Neural-network predictions for materials that may not exist (not first-principles results).

| Compound | Symmetry | Method | Result |
|---|---|---|---|
| TmAcO3 | Pnma | ML-r2SCAN | high-frequency dielectric constant 4.2 |
| tetragonal Mg3HfO5 | P-4n2, tetragonal | ML-r2SCAN | high-frequency dielectric constant ε∞ (r2SCAN) 3.4 |
| Ag4CdGe2O7 | Cc | ML-HSE06 | high-frequency dielectric constant 4.2 |
| triclinic Rb2UPuO6 | P-1, triclinic | ML-HSE06 | high-frequency dielectric constant 4.0 |
| monoclinic Sr3ZnSb8O24 | P21, monoclinic | ML-HSE06 | high-frequency dielectric constant 3.4 |
| NiMgO2 | Cmcm | ML-HSE06, on the structure from r²SCAN+U | high-frequency dielectric constant 3.9 |
| monoclinic CuGaS2 | P21/c, monoclinic | ML-r2SCAN | high-frequency dielectric constant ε∞ (r2SCAN) 7.4 |
| monoclinic SrAg2SnF8 | P2/m, monoclinic | ML-r2SCAN | high-frequency dielectric constant 2.5 |
| tetragonal Ag2HgSnS4 | P4, tetragonal | ML-r2SCAN | high-frequency dielectric constant 8 |
| triclinic Gd2Mo4O15 | P-1, triclinic | ML-r²SCAN and PBEsol+U | high-frequency dielectric constant 4.1 |
| monoclinic Ca5Er5Ag5Te10Se3O2 | Cm, monoclinic | ML-r²SCAN and r²SCAN+rVV10 | high-frequency dielectric constant 8 |
| PtO(NO3)2 | I-4 | ML-HSE06 | high-frequency dielectric constant 3.4 |
| orthorhombic Cs2W2O7 | Pnma, orthorhombic | ML-r2SCAN | high-frequency dielectric constant ε∞ (r2SCAN) 3.4 |
| Ra4FeSn2B3O12 | Pc | ML-r²SCAN+U and HSE06 | high-frequency dielectric constant 3.8 |
| orthorhombic In5Se5Br | Pmn21, orthorhombic | ML-r2SCAN | high-frequency dielectric constant ε∞ (r2SCAN) 9 |
| monoclinic Rb2LaPuTe4 | P2/m, monoclinic | ML-r2SCAN | high-frequency dielectric constant ε∞ (r2SCAN) 5.8 |